ML estimates for real and hypothetical materials

ML-DFT-HSE06 run on monoclinic RbMnC₃N₃ (P2₁/c, monoclinic) finished: estimated E_gap = 1.80 eV
ML-DD-RSH-CAM with spin-orbit coupling run on Mg2Zn3In2Se6S2 (Pc) finished: estimated E_gap = 3.03 eV
ML-DD-r2SCANH with spin-orbit coupling run on hexagonal Cs₃OCl (P6₃/mmc, hexagonal) finished: estimated E_gap = 4.19 eV
ML-DFT-HSE06 run on triclinic PtCd₂₁Se₂₂ (P1̄, triclinic) finished: estimated E_gap = 0.88 eV
ML-DFT-HSE06 run on Sn2O3F2 (C2/c) finished: estimated E_gap = 3.30 eV
ML-DFT-HSE06 run on C10H8Au2PtN2 (P-1) finished: estimated E_gap = 2.63 eV
ML-DFT-HSE06 run on monoclinic B₁₂H₆Br₄O₄S (C2/c, monoclinic) finished: estimated E_gap = 4.54 eV
ML-HSE06+D3 run on trigonal Bi₇Te₁₀I (P3m1, trigonal) finished: estimated E_gap = 0.85 eV
ML-DFT-HSE06 run on orthorhombic Ni₇TiGe₂AsP₂ (Pnma, orthorhombic) finished: estimated E_gap = 0.00 eV
ML-DFT-HSE06 run on monoclinic PbS₂O₄ (P2₁/c, monoclinic) finished: estimated E_gap = 4.46 eV
ML-DFT-HSE06 run on orthorhombic Nb₅PtO₁₂ (P2₁2₁2, orthorhombic) finished: estimated E_gap = 0.22 eV
ML-DFT-HSE06 run on triclinic H₃₂C₂₅N₄O₁₀ (P1, triclinic) finished: estimated E_gap = 3.24 eV